Estimates, from a fitted model

Each compound, then its ML-estimated forbidden gap [eV]
Ca2NiSeO6: 3.6
Mg2SiSe4: 3.0
KTaSnTe5: 0.56
BeAg2SiS4: 3.5
K2GaInSe4: 2.6
strontium selenogallate (SrGa2Se4): 2.9
Zn4Cr2Br3: 1.6
Al0.1Ga1.9S3: 3.1
diphosphorus trisulfide (P2S3): 3.1
Gd(AsO2)3: 3.8
Zn0.99Co0.01Ga2S4: 3.5
MgSe2.25S0.75: 1.9
Mn0.39Zn0.61O: 3.1
Li3BaMnC3: 1.0
Ba2SbN3 (P63mc): 1.7
Ca1.8Sr0.2Sb2O7: 4.5